Rough figures, taken from calculations and perturbed at random.

The short answer is that the approximate HSE06 binding energy of the complex (positive means attraction) for Ca_Al^{1-} + Y_Al^{0} ⇌ (Ca_Al–Y_Al)^{1-} for the Ca–Y complex (Ca_Al–Y_Al) in alpha-alumina (No. 167) is -0.1 eV.
Approximate HSE06 puts the binding energy of the complex (positive means attraction) for EF at the CBM for the Ga–W complex (Ga_Hf–W_Hf) in monoclinic HZO (No. 7, ordered alloy structure) (remark: some electrons of Ga_Hf–W_Hf(-7) may be the host's own; Ga_Hf–W_Hf(-7) may not be converged; the host may rearrange around Ga_Hf–W_Hf(-7); some electrons of Ga_Hf(-3) may be the host's own; the host may rearrange around Ga_Hf(-3); some electrons of W_Hf(-6) may be the host's own; W_Hf(-6) may not be converged; the host may rearrange around W_Hf(-6); a level of Ga_Hf–W_Hf may be missing) at about 0.05 eV.
In the approximate r2SCAN (Ansatz, relaxing) description of a Σ3 (111) twin boundary in copper with boron replacing the host atom at the spacious site, the energy of segregation per defect is about -0.19 eV.
At the approximate r2SCAN+rVV10 level, the ideal work of separation for a film of IrO2 (101) on Re (10-10) is about 4.47 J/m^2.
What does approximate r2SCAN give for the binding energy of the complex (positive means attraction) for H_i^{1-} + H_i^{1-} ⇌ (H_i–H_i)^{2-} of the H–H complex (H_i–H_i) in tetragonal zirconium silicate (No. 141)? about -0.18 eV.
The E_seg (from bulk Ge) obtained with approximate r2SCAN for S in place of Ge or Si at the interface of Ge on Si(001) (0.84×10¹⁴ per cm²) is -0.16 eV.
Result for P63mc CdS(0001)A on Cmm2 V2MoO8(010), approximate r2SCAN+rVV10 with HSE06 band edges level, valence-band edge of CdS above that of V2MoO8: 1.25 eV.
Within approximate HSE06, the binding energy of the complex (positive means attraction) for neutral pair from neutral constituents for Hf on Al's site next to Li on Al's site in wurtzite AlN (P63mc) comes to about 4.90 eV.
For the F–Si complex (F_C–Si_C) in 4H-silicon carbide, the charge-state transition level (1+/0) referenced to the VBM expected from approximate HSE06 is about 2.31 eV.
With exchange and correlation described by approximate r2SCAN+rVV10 with HSE06 band edges, the valence-band edge of Li3NbO4 above that of CaS for I-43m Li3NbO4(100) on Fm-3m CaS(100) is -2.1 eV.
If you need the binding energy of the complex (positive means attraction) for neutral pair from neutral constituents for Si on In's site next to Ti on In's site in bixbyite In2O3 (Ia-3), approximate HSE06 gives about 0.58 eV.
Estimated migration barrier for 3D diffusion for B diffusing interstitially in cubic gallium arsenide (No. 216, zinc-blende, +1 charge state) (approximate r2SCAN): 1.0 eV.
For ScNiSb (110) on ZnSnAs2 (110), we find the approximate r2SCAN+rVV10 with HSE06 band edges conduction-band edge of ScNiSb above that of ZnSnAs2 to be 0.81 eV.
What does approximate HSE06 give for the metastable charge-state transition level (2-/3-) under the CBM of the C–Cu complex (C_O–Cu_i) in monoclinic hafnium oxide (No. 14) (remark: the host may rearrange around C_O–Cu_i(-3); a level of C_O–Cu_i may be missing)? -0.2 eV.
The ideal work of separation obtained with approximate r2SCAN+rVV10 for a film of Ni3Sn4 (100) on YOF (0001) (remark: this method failed a lab check: work of separation) is 0.62 J/m^2.
